We used a machine-learned model to estimate what the named method would give for every value below; these are not calculations or measurements. Some random noise has been added.

The ML-estimated DFT-r2SCAN number for the interface segregation energy of interstitial Cr at the Ir2Si/Ge (110) interface (remark: an idealized interface) is -2.9 eV.
In the case of the Fe_{i}–Mo_{Ge} pair in α-Ge, the binding energy (positive if they attract) (between neutral defects) from ML-estimated DFT-HSE06 is 2.20 eV.
Within ML-estimated DFT-HSE06, the incremental interstitial binding energy for the Li_i defect added to a vacancy with two Si on neighbouring lattice sites in diamond-cubic Ge (Fd-3m, cubic) (remark: all defects neutral) comes to 1.7 eV.
In the case of the B-Al pair (B_i–Al_i) in zinc-blende Si0.5Ge0.5 (ordered arrangement of the alloy atoms), the binding energy (positive if they attract) (between neutral defects) from ML-estimated DFT-HSE06 is 1.7 eV.
